Neural-network predictions (not calculations)

GaCuSeS [#24], Mg-for-Ga substitution
functional: ML-HSE06
remark: further charges may be stable
charge-state transition level (0/+1) referenced to the VBM: 0.01 eV

SnCaCuS$_{4}$ [#74]
functional: ML-r2SCAN
remark: without LO-TO splitting
top zone-centre optical mode: 353 cm^-1

amorphous (La$_{2}$O$_{3}$)$_{0.387}$(Al$_{2}$O$_{3}$)$_{0.226}$(HfO$_{2}$)$_{0.387}$
functional: ML-r2SCAN
remark: a learned potential made the glass
static k value: 19.5

AlPd$_{12}$Mn$_{3}$ [#4]
functional: ML-r2SCAN
bare plasma frequency ω$_{pl}$: 3.47 eV